* SiGe(110) (F4̄3m)/Sb₂Te₂Se(0001) (R3̄m) stack: ML-r2SCAN+rVV10 with HSE06 band edges valence offset (film less substrate) 0.12 eV
* Na₉AlV₃B₃O₁₈ [P1]: ML-HSE06 energy of formation -2.38 eV per atom